Machine-learning estimates, not calculations

ML-predicted r2SCAN+rVV10 gives a Mg(0001)/β-NaFeO2-structured LiGaO2(100) stack (remark: this method failed a lab check: a work of adhesion's change between two substrates) a work of interfacial separation per unit area of 1.59 J/m2.
ML-predicted r2SCAN+rVV10 predicts that YH2(111)/SrCl2(111) (remark: this method failed a lab check: work of separation) has an interface separation energy of 0.22 J/m2.
ML-predicted r2SCAN+rVV10 gives Ni(100)/PbCl2(001) (remark: this method failed a lab check: work of separation) an interface separation energy of 1.13 J/m2.
ML-predicted r2SCAN+rVV10 gives an Au(111)/HfO2(001) (baddeleyite type) stack (remark: this method failed a lab check: a work of adhesion's change between two substrates) a work of interfacial separation per unit area of 0.83 J/m2.
ML-predicted r2SCAN+rVV10 predicts that Au(111)/NaLuS2(10-14) (remark: this method failed a lab check: work of separation) has an interface separation energy of 0.82 J/m2.
ML-predicted r2SCAN+rVV10 gives an AgMg(110)/FeB-structured TiSi(110) stack (remark: this method has passed no lab check, and failed one on pairs that react) a work of interfacial separation per unit area of 1.86 J/m2.
ML-predicted r2SCAN+rVV10 gives Fm-3m Ir(111) on Im-3m Ra(110) an interface separation energy of 2.73 J/m2.
ML-predicted r2SCAN+rVV10 predicts that a CuAu(101)/Pb-terminated tetragonal perovskite-structured PbTiO3(100) stack (remark: this method failed a lab check: a work of adhesion's change between two substrates) has a work of interfacial separation per unit area of 0.73 J/m2.
ML-predicted r2SCAN+rVV10 predicts that Ni3C(01-12)/RuGe(110) (remark: this method failed a lab check: work of separation) has an interface separation energy of 3.51 J/m2.
ML-predicted r2SCAN+rVV10 gives a Mo(110)/B-terminated rhenium diboride-structured ReB2(0001) stack (remark: this method has passed no lab check, and failed one on pairs that react) a work of interfacial separation per unit area of 4.78 J/m2.
ML-predicted r2SCAN+rVV10 predicts that SrTiO3(110)/HfSe3(001) has an interface separation energy of 0.34 J/m2.
ML-predicted r2SCAN+rVV10 gives TiC(100)/Zn2V2O7(021) (remark: this method failed a lab check: work of separation) an interface separation energy of 0.72 J/m2.
ML-predicted r2SCAN+rVV10 gives Ni(100)/ZrGe(110) an interface separation energy of 3.37 J/m2.
ML-predicted r2SCAN+rVV10 gives Pnma Pt2Ge3(100) on P63/mmc PtSb(10-11) an interface separation energy of 2.43 J/m2.
ML-predicted r2SCAN+rVV10 predicts that WC(10-10)/ZnF2(100) (remark: this method failed a lab check: work of separation) has an interface separation energy of 0.54 J/m2.
ML-predicted r2SCAN+rVV10 gives BaSnO3(100)/AlAs(100) an interface separation energy of 2.29 J/m2.
ML-predicted r2SCAN+rVV10 gives Cr2AlC(10-10)/WSi2(101) an interface separation energy of 2.17 J/m2.
ML-predicted r2SCAN+rVV10 gives P4/mmm TaRu(110) on P21/c Pd7Se2(001) an interface separation energy of 4.01 J/m2.
ML-predicted r2SCAN+rVV10 predicts that Immm Nb3B4(001) on P63mc CdSe(11-20) (remark: this method failed a lab check: work of separation) has an interface separation energy of 2 J/m2.
ML-predicted r2SCAN+rVV10 predicts that La(111) on KTaO3(110) (cubic perovskite structure) (remark: this method failed a lab check: a work of adhesion's change between two substrates) has a work of interfacial separation per unit area of 1.82 J/m2.
ML-predicted r2SCAN+rVV10 predicts that Pt2Si(100)/CaGeN2(001) (remark: this method failed a lab check: work of separation) has an interface separation energy of 2.35 J/m2.
ML-predicted r2SCAN+rVV10 predicts that SnO2(101)/GdScO3(110) has an interface separation energy of 2.32 J/m2.
ML-predicted r2SCAN+rVV10 gives F-43m BN(110) on P4/nmm BiOF(001) an interface separation energy of 1.25 J/m2.
ML-predicted r2SCAN+rVV10 predicts that P63/mmc RhTe(10-10) on Fm-3m ZrO2(110) (remark: this method failed a lab check: work of separation) has an interface separation energy of 0.43 J/m2.
ML-predicted r2SCAN+rVV10 predicts that Ti5Al2C3(0001)/BaCO3(100) (remark: this method failed a lab check: work of separation) has an interface separation energy of 1.53 J/m2.
ML-predicted r2SCAN+rVV10 predicts that Fd-3m LaRu2(100) on Cmcm HfSi2(010) has an interface separation energy of 4.2 J/m2.
ML-predicted r2SCAN+rVV10 predicts that an Ag(111)/C-terminated antiperovskite-structured Ti3AlC(001) stack (remark: this method has passed no lab check, and failed one on pairs that react) has a work of interfacial separation per unit area of 2.06 J/m2.
ML-predicted r2SCAN+rVV10 gives TaGe2(10-11)/MgAu(110) an interface separation energy of 1.94 J/m2.
ML-predicted r2SCAN+rVV10 gives Ta4AlC3(0001)/Er2O2Se(0001) (remark: this method failed a lab check: work of separation) an interface separation energy of 2.07 J/m2.
ML-predicted r2SCAN+rVV10 gives P42/mnm CoGa3(001) on Pa-3 MgSe2(100) (remark: this method failed a lab check: work of separation) an interface separation energy of 1.97 J/m2.
ML-predicted r2SCAN+rVV10 gives Rh(111) on V-ended VB2(0001) (aluminium diboride structure) (remark: this method has passed no lab check, and failed one on pairs that react) a work of interfacial separation per unit area of 6.19 J/m2.
ML-predicted r2SCAN+rVV10 predicts that Pnma HfSi(210) on P-3m1 Rb2PtC2(10-10) (remark: this method failed a lab check: work of separation) has an interface separation energy of 0.43 J/m2.